Machine-learning estimates, not calculations

wurtzite AlN in P63mc, Fe on Al's site next to Y on Al's site / surrogate HSE (remark: shallow levels aren't counted) / (0/-) CTL below the CBM: 2.28 eV
θ-aluminum oxide in C2/m, monoclinic, Ga–Sr complex (Ga_Al–Sr_Al) / ML-HSE / pair binding energy (EF at midgap, isolated defects minus complex): 0 eV
NiSi2 in Fm-3m, Mo migration by the vacancy mechanism, fluorite-type, on Si's site, paired with a vacancy of Si / ML-predicted r²SCAN / migration barrier: 1.87 eV
monoclinic hafnia in P2_1/c, monoclinic, Ti–H complex (Ti_Hf–H_i) / ML-HSE / pair binding energy (Ti_Hf′′ + H_i′ -> (Ti_Hf-H_i)′′′, isolated defects minus complex): -0.36 eV
2H-molybdenum disulphide, In–P complex (In_Mo–P_S) / estimated HSE (remark: shallow levels aren't counted) / (0/-) CTL above the VBM: 0.21 eV
c-boron nitride, vacancy–Na complex (V_B–Na_i) / ML-predicted HSE (remark: shallow levels aren't counted) / (-/2-) CTL above the VBM: 2.65 eV
anatase titania, Be–S complex (Be_Ti–S_O) / ML-estimated HSE (remark: shallow levels aren't counted) / (4+/2+) CTL above the VBM: 2.14 eV
cubic BAs in F-43m, As on B's site next to W on B's site / ML-predicted HSE / pair binding energy (EF at midgap, isolated defects minus complex): 0.08 eV
wurtzite GaN in P63mc, C on N's site next to interstitial Cu / ML-HSE (remark: shallow levels aren't counted) / (2+/+) CTL above the VBM: 0.16 eV
rhombohedral LAO in R-3c, rhombohedral, migration of the Re interstitial, 2+ charge state / ML-estimated HSE / migration barrier: 2.16 eV
SiC in P63mc, As migration by the interstitial mechanism, 4H, charge 0 / ML-HSE / migration barrier: 1.66 eV
hexagonal lanthana in P-3m1, trigonal, Li–La complex (Li_La–La_i) / surrogate HSE (remark: shallow levels aren't counted) / (-/2-) CTL above the VBM: 5.22 eV
zinc-blende GaP in F-43m, Zn on Ga's site next to interstitial N / ML-predicted HSE / pair binding energy (Zn_Ga′ + N_i′ -> (Zn_Ga-N_i)′′, isolated defects minus complex): -0.37 eV
zinc-blende SiGe in F-43m, As on Ge's site next to Se on Ge's site, an ordered alloy / ML-estimated HSE / pair binding energy (As_Ge• + Se_Ge× + e⁻ -> (As_Ge-Se_Ge)×, isolated defects minus complex): 0.3 eV
diamond (carbon), Sb–F complex (Sb_C–F_i) / ML-predicted HSE / pair binding energy (Sb_C• + F_i′ -> (Sb_C-F_i)×, isolated defects minus complex): 1.12 eV
wurtzite zinc(II) oxide in P6_3mc, hexagonal, Zn-vacancy-assisted migration of Zn-site Fe, 1- charge state / estimated HSE / migration barrier: 1.2 eV
wurtzite beryllia in P6_3mc, hexagonal, Be-vacancy-assisted migration of Be-site Ge, 2- charge state / estimated HSE / migration barrier: 2.25 eV
β-gallium(III) oxide in C2/m, monoclinic, C–Sn complex (C_Ga–Sn_Ga) / ML-predicted HSE / pair binding energy (C_Ga• + Sn_Ga• + 2 e⁻ -> (C_Ga-Sn_Ga)×, isolated defects minus complex): 0.62 eV
HZO (HfZrO4) in Pc, monoclinic, N–P complex (N_O–P_O), atomically ordered alloy / ML-HSE / pair binding energy (N_O′ + P_O• -> (N_O-P_O)×, isolated defects minus complex): 1.25 eV
cubic cadmium telluride, As–Zn complex (As_Cd–Zn_Cd) / ML-predicted HSE / pair binding energy (As_Cd• + Zn_Cd× -> (As_Cd-Zn_Cd)•, isolated defects minus complex): 0.13 eV
bixbyite indium(III) oxide, Co–N complex (Co_i–N_i) / ML-HSE / pair binding energy (Co_i• + N_i× -> (Co_i-N_i)•, isolated defects minus complex): 1.17 eV
zinc-blende gallium antimonide in F-43m, cubic, migration of the O interstitial, 2- charge state / ML-r²SCAN / migration barrier: 1.64 eV
baddeleyite (zirconium dioxide), Fe–O complex (Fe_i–O_i) / ML-predicted HSE (remark: shallow levels aren't counted) / (3+/2+) CTL above the VBM: 1.54 eV
zircon-type hafnium orthosilicate, Mg–Mg complex (Mg_Hf–Mg_Si) / ML-estimated HSE (remark: shallow levels aren't counted) / (-/2-) CTL above the VBM: 1.44 eV
α-quartz silicon dioxide in P3_221, trigonal, migration of the Cu interstitial, 1- charge state / ML-HSE / migration barrier: 0.21 eV
Al in Fm-3m, O migration by the interstitial mechanism, fcc / ML-r²SCAN / migration barrier: 0.91 eV
rutile SnO2 in P42/mnm, P on Sn's site next to interstitial Ni / ML-HSE / pair binding energy (EF at the VBM, isolated defects minus complex): -0.24 eV
zinc-blende InP in F-43m, Fe on In's site next to interstitial O / ML-predicted HSE (remark: shallow levels aren't counted) / (0/-) CTL above the VBM: 0.73 eV
B3 aluminum arsenide, C–Ta complex (C_As–Ta_Al) / ML-HSE (remark: shallow levels aren't counted) / (+/0) CTL above the VBM: 1.29 eV
alpha-quartz GeO2 in P3121, Sn on Ge's site next to Sr on Ge's site / ML-HSE / pair binding energy (Sn_Ge× + Sr_Ge× -> (Sn_Ge-Sr_Ge)×, isolated defects minus complex): 0.52 eV
diamond cubic silicon in Fd-3m, cubic, B–S complex (B_Si–S_Si) / estimated HSE (remark: shallow levels aren't counted) / (+/0) CTL above the VBM: 0.84 eV
2H-WSe2 in P63/mmc, Fe on W's site next to interstitial F / ML-predicted HSE (remark: shallow levels aren't counted) / (0/-) CTL above the VBM: 0.03 eV